Values estimated by a neural network for possibly hypothetical materials:

With ML-HSE06, we obtain for CuNbSe3 in Cmcm, orthorhombic a heat of formation of -0.70 eV/atom.
Calculations on CoRh2Ir in Ama2, orthorhombic with ML-r2SCAN yield a heat of formation of 0.01 eV/atom.
With ML-r2SCAN, we obtain for Rb2Na4GaH3F5 in P41, tetragonal a heat of formation of -1.93 eV/atom.
With ML-r2SCAN, we obtain for Sr12RhAu6 in Amm2 a heat of formation of -0.54 eV/atom.
With ML-r2SCAN, we obtain for MgMn2ZnSn2F12 in P21, monoclinic a heat of formation of -2.81 eV/atom.
Calculations on Zr7Sn16TcO48 in P-31m, trigonal with ML-r2SCAN yield a heat of formation of -2.30 eV/atom.
With ML-r2SCAN, we obtain for BaSr(SO4)2 in P-3m1, trigonal a heat of formation of -2.38 eV/atom.
With ML-r2SCAN, we obtain for PbZn7O8 in Cm a heat of formation of -1.52 eV/atom.
Calculations on Ca5Ag2Ga in I4/mcm, tetragonal with ML-r2SCAN yield a heat of formation of -0.31 eV/atom.
Calculations on AgAuCdSnTe4 in C2, monoclinic with ML-HSE06+D3 yield a heat of formation of -0.19 eV/atom.
With ML-r2SCAN+rVV10, we obtain for AuCu3Al4Te8 in P1, triclinic a heat of formation of -0.37 eV/atom.
Calculations on Mn2AlGa3Pt2 in C2/m, monoclinic with ML-PBEsol yield a heat of formation of -0.38 eV/atom.
With ML-r2SCAN, we obtain for Hf3BN2 in P63/mmc a heat of formation of -1.53 eV/atom.
With ML-r2SCAN+rVV10, we obtain for HgAs2 in I4122, tetragonal a heat of formation of 0.05 eV/atom.
With ML-r2SCAN, we obtain for Ca2CuO3 in Immm, orthorhombic a heat of formation of -2.41 eV/atom.
With ML-r2SCAN, we obtain for La2Te in R-3c a heat of formation of -1.15 eV/atom.
With ML-r2SCAN, we obtain for LaGaSi5Mo3Pd in Fmm2 a heat of formation of -0.48 eV/atom.
With ML-r2SCAN, we obtain for Ca3Ir4Al4 in I-43m, cubic a heat of formation of -0.75 eV/atom.
With ML-PBEsol, we obtain for CoAl6Pb2 in P-62m a heat of formation of -0.04 eV/atom.
Calculations on Ti3In2Ag4Sb2Te15 in I-4m2, tetragonal with ML-r2SCAN+rVV10 yield a heat of formation of -0.34 eV/atom.
With ML-HSE06, we obtain for Ag2HgGeTe2SeS in P1 a heat of formation of -0.22 eV/atom.
Calculations on Li4Nb2Se11 in Pca21, orthorhombic with ML-r2SCAN+rVV10 yield a heat of formation of -0.89 eV/atom.
Calculations on CdBeO2 in P1, triclinic with ML-r2SCAN+rVV10 yield a heat of formation of -2.06 eV/atom.
Calculations on Sb7Te10As2 in P-31m with ML-r2SCAN+rVV10 yield a heat of formation of -0.06 eV/atom.